Predictions of a model fitted to DFT for possibly hypothetical materials (not simulated directly):

formula; space group; system; method; remark; result
rhombohedral SrTh(CN2)3; R3; -; ML-r2SCAN; -; predicted energy gap 4.0 eV
ZrZnCuRuO6; Pm; -; ML-HSE06; -; predicted energy gap 1.6 eV
Sb solute in Ni at 450 K; -; -; ML-r2SCAN; -; grain-boundary segregation free energy ΔG_seg -0.8 eV
trigonal LaAcO2Te; P3m1; -; ML-r2SCAN+rVV10; -; predicted energy gap 2.0 eV
monoclinic Na2ScInSe4; P2/m; Se on the In site; ML-HSE06; further charges may be stable; (0/-) defect level above the top of the valence band 0.9 eV
film of Mo (110) on Pb-terminated tetragonal perovskite-type PbTiO3 (100); -; -; ML-r2SCAN+rVV10 with HSE06 band edges; -; n-type SBH 0.7 eV
tetragonal gold; I41/amd; Co as a dilute alloying solute; ML-r2SCAN; -; impurity solution energy relative to its pure element 0.6 eV
orthorhombic Hf8Sc3Ta5Al12; Cmm2; -; ML-r2SCAN, quasi-harmonic to first order; -; mean linear thermal expansion coefficient at 300 K from r2SCAN 8 10⁻⁶/K